| Formula | Symmetry | System | Method | Remark | Result |
|---|---|---|---|---|---|
| aragonite-type praseodymium orthoborate | - | substitutional Tm on the Pr site ($\mathrm{Tm_{Pr}}$) | ML-r²SCAN with HSE06 band edges | further charges may be stable; 4f levels left out | (+/0) defect level above the top of the valence band 0.8 eV |
| a-LaCrP (atomic ratio La:Cr:P = 49:21:30) | - | - | ML-r²SCAN | a learned potential made the glass; the modulus is about 15% above a fully relaxed glass's | Young's modulus of elasticity 52 GPa |
| Y$_{2}$Nb$_{3}$Ge$_{4}$N$_{5}$ | No. 123 | - | ML-r²SCANh | - | predicted energy band gap 0.0 eV |
| Zn$_{2}$GeS$_{4}$ | No. 121 | - | ML-r²SCAN+rVV10 | - | direction-averaged phonon thermal conductivity of the isotopically pure crystal at 300 K from the Boltzmann transport equation with r2SCAN 13 W/mK |
| LiYF$_{4}$ (101) covered by Ga (010) | - | - | ML-r²SCAN+rVV10 with HSE06 band edges | - | Schottky barrier height for electrons 4.1 eV |
| beryllium selenide | No. 216 | substitutional F on the Se site ($\mathrm{F_{Se}}$) | ML-HSE | further charges may be stable | (0/−) defect level above the top of the valence band 3.0 eV |
| SnW$_{2}$O$_{8}$ | No. 14 | temperature: 300 | ML-r²SCAN+rVV10 | - | direction-averaged phonon thermal conductivity of the isotopically pure crystal at 300 K from the Boltzmann transport equation with r2SCAN 10 W/mK |
| La2YC6 | C2/m | - | ML-HSE | - | predicted energy band gap 0.0 eV |